Neural-network predictions for possibly hypothetical materials:

Q: What does ML-r2SCAN+rVV10 give for a (100)-oriented surface of orthorhombic scandium indium selenide (Sc3InSe6) (space group Pna2_1)?
A: The ionization energy is 6.0 eV.

Q: What does ML-r2SCAN give for triclinic Mg-Y-Au compound MgY2Au2 (space group P-1)?
A: The free-carrier plasma frequency is 3.0 eV.